Estimated by a model fitted to DFT

crystal	theory	remark	result
L10 NbIr (101) on a cubic BaNbO3 (111) substrate	surrogate r2SCAN+rVV10	-	work of interfacial separation 3.54 J m⁻²
Im-3m W(100) on Pmmn Ag3Sn(100)	surrogate r2SCAN+rVV10	-	work of interfacial separation 3.2 J m⁻²
perovskite PrScO3 (100) on a perovskite CaSnO3 (001) substrate	surrogate r2SCAN+rVV10	-	work of interfacial separation 2.95 J m⁻²
β-YSF (0001) on a trigonal La2O3 (01-11) substrate	surrogate r2SCAN+rVV10	-	work of interfacial separation 1.4 J m⁻²
tetragonal Hf2Ge (112) on a cubic LuMg (110) substrate	surrogate r2SCAN+rVV10	-	work of interfacial separation 2.76 J m⁻²
Pm-3m CoAl(100) on Cmcm ScGe(001)	surrogate r2SCAN+rVV10	-	work of interfacial separation 4.45 J m⁻²
P63/m Nb3Te4(10-10) on I4/mmm TiGa3(112)	surrogate r2SCAN+rVV10	-	work of interfacial separation 1.46 J m⁻²
Fm-3m ZrB12(100) on Pm-3m TlCl(100)	surrogate r2SCAN+rVV10	this method failed a lab check: work of separation	work of interfacial separation 0.56 J m⁻²
R-3m PtCoO2(11-20) on F-43m InSb(100)	surrogate r2SCAN+rVV10	this method failed a lab check: work of separation	work of interfacial separation 1.62 J m⁻²
Pm-3m VRh3(110) on Fm-3m HgPo(110)	surrogate r2SCAN+rVV10	-	work of interfacial separation 2.88 J m⁻²
Pm-3m CuAu3(110) on P63/mmc Nb2GaC(0001)	surrogate r2SCAN+rVV10	-	work of interfacial separation 3.93 J m⁻²
orthorhombic TiGe2 (010) on an orthorhombic HfSi2 (010) substrate	surrogate r2SCAN+rVV10	-	work of interfacial separation 2.87 J m⁻²
cubic Ir (111) on an orthorhombic InOF (011) substrate	surrogate r2SCAN+rVV10	this method failed a lab check: work of separation	work of interfacial separation 1.27 J m⁻²
monoclinic V2O5 (001) on a rhombohedral RbHoSe2 (0001) substrate	surrogate r2SCAN+rVV10	-	work of interfacial separation 0.57 J m⁻²
hexagonal CuS (0001) on an orthorhombic Sr3P4 (010) substrate	surrogate r2SCAN+rVV10	this method failed a lab check: work of separation	work of interfacial separation 1.11 J m⁻²
tetragonal Ta2B (001) on a tetragonal InGaP2 (100) [zincblende (110)] substrate	surrogate r2SCAN+rVV10	this method failed a lab check: work of separation	work of interfacial separation 3.2 J m⁻²
Fd-3m ZrMo2(100) on P-62m Pd2Ge(10-10)	surrogate r2SCAN+rVV10	-	work of interfacial separation 4.31 J m⁻²
P31c Si3N4(10-10) on P-4m2 InGaP2(112) [zincblende (110)]	surrogate r2SCAN+rVV10	-	work of interfacial separation 1.67 J m⁻²
tetragonal MgF2 (101) on a monoclinic Te2O5 (100) substrate	surrogate r2SCAN+rVV10	-	work of interfacial separation 1.08 J m⁻²
rock-salt ThSe (100) on a tetragonal CuAlS2 (110) substrate	surrogate r2SCAN+rVV10	this method failed a lab check: work of separation	work of interfacial separation 0.78 J m⁻²
rhombohedral KLuS2 (10-11) on a trigonal Sm2O2Se (01-11) substrate	surrogate r2SCAN+rVV10	-	work of interfacial separation 0.66 J m⁻²
hexagonal Tm (10-11) on a cubic Mo3Ge (111) substrate	surrogate r2SCAN+rVV10	-	work of interfacial separation 3.74 J m⁻²
Cu3Au(111) on MgB-ended MgB2(10−14) (aluminium diboride structure)	surrogate r2SCAN+rVV10	this method has passed no lab check, and failed one on pairs that react	work of separation (WoS) 2.52 J m⁻²
FeB-type ZrGe (001) on an orthorhombic Mo2C (101) substrate	surrogate r2SCAN+rVV10	-	work of interfacial separation 3.69 J m⁻²
V(110) on Ta2B(101) (CuAl2 structure)	surrogate r2SCAN+rVV10	this method has passed no lab check, and failed one on pairs that react	work of separation (WoS) 5.05 J m⁻²
tetragonal V3B2 (100) on an orthorhombic AuSn4 (010) substrate	surrogate r2SCAN+rVV10	-	work of interfacial separation 2.94 J m⁻²
β-WP2 (010) on a monoclinic ZnV2O6 (001) substrate	surrogate r2SCAN+rVV10	this method failed a lab check: work of separation	work of interfacial separation 0.74 J m⁻²
F-43m CdS(110) on Fm-3m Na2Te(110)	surrogate r2SCAN+rVV10	-	work of interfacial separation 0.53 J m⁻²
Pm-3n Mo3Ge(100) on P6/mmm YCu5(10-10)	surrogate r2SCAN+rVV10	-	work of interfacial separation 3.38 J m⁻²
tetragonal Rb2HgO2 (101) on a trigonal SnS2 (0001) substrate	surrogate r2SCAN+rVV10	-	work of interfacial separation 0.22 J m⁻²
L21 Co2FeAl (111) on a hexagonal MnSb (10-11) substrate	surrogate r2SCAN+rVV10	-	work of interfacial separation 3.57 J m⁻²
L12 HfIr3 (100) on a fcc Ag (111) substrate	surrogate r2SCAN+rVV10	-	work of interfacial separation 3.29 J m⁻²